Estimates, from a fitted model

# ML-estimated highest optical phonon frequency [cm⁻¹]; ML-estimated enthalpy of formation [eV/atom]
Al4SiO8 (C2/m) 1000 -3.38
K3O8Ru (I-42m) 890 -1.08
B3LaMn 840 -0.55
F7Li3Ti 710 -3.38
Cl6NaRb2Y (Fm-3m) 290 -2.45
PrBiPt 140 -1.08
Ba4Li3O16P3Se 1100 -2.80
Ba2Ge2MnOS6 640 -1.49
C3Ga4 750 0.16
Ba2Mg5MoO12Zn2 760 -2.69
C3ClLi4O10 1600 -1.67
Na4O3Zn 530 -1.57
Cl3In (C2/m) 310 -1.41
Ag6CoGd2MnS9 350 -0.84
MnNiO2 420 -1.66
F4NiZn 550 -2.43
Sr2CaOsO6 770 -2.52
Zn4P6N12Br 1100 -0.70
B4NaS (P21/c) 1100 -0.48
CKNTe 2100 -0.23
ScNbFe2O6 750 -2.60
LiC2As3 1200 0.42
Ti0.8Sc0.2N 630 -1.86
CCdCsFO3 1500 -1.94